Neither calculated nor measured, every value below is a machine-learned model's estimate of what the named method would find. Some random noise has been added.

We consider one H atom in an interstitial position at the plane of contact between PdCoO2 and Si(111) (remark: an idealized interface), for which the ML-r2SCAN interfacial segregation energy (energy at the preferred interface site, taking the semiconductor interior as zero) is about -1.1 eV.
In ML-r2SCAN, the interfacial dopant segregation energy associated with the As-on-Si substitution where Lu5Si3 meets Si(001) (remark: an idealized interface) is -1.1 eV.
We consider Mg occupying one Si site at the Si(111) face beneath a layer of Nb3In (relaxed from COD 1538629) (remark: an idealized interface), for which the ML-r2SCAN dopant segregation energy (best interface site relative to the semiconductor interior, negative if the interface is preferred) is about -3.4 eV.
The minimum segregation energy (interface minus semiconductor interior, at the most favourable site) that ML-r2SCAN assigns to one In atom in place of a host Si atom at an interface site in the Cd/SiGe(110) stack (remark: an idealized interface) is -1.09 eV.
With the ML-r2SCAN functional, the minimum segregation energy (interface minus semiconductor interior, at the most favourable site) for an interface between Os and Si(111) containing an extra Cl atom between lattice sites (remark: an idealized interface) works out to -3.0 eV.
